Estimated by a model fitted to DFT

At the surrogate r²SCAN+rVV10 level, hexagonal YCu5(11-21) deposited on tetragonal TaO2(100) shows an interfacial work of separation of 1.63 J/m². At the surrogate r²SCAN+rVV10 level, orthorhombic NiGe(101) deposited on cubic NiAl(111) shows an interfacial work of separation of 3.37 J/m². At the surrogate r²SCAN+rVV10 level, Y(0001) on top of SrMoO4(112) (scheelite type) (remark: this method failed a lab check: a work of adhesion's change between two substrates) shows an interfacial work of separation of 2.3 J/m². At the surrogate r²SCAN+rVV10 level, rhombohedral CaSnF6(11-20) deposited on rhombohedral CaPdF6(01-12) shows an interfacial work of separation of 0.63 J/m².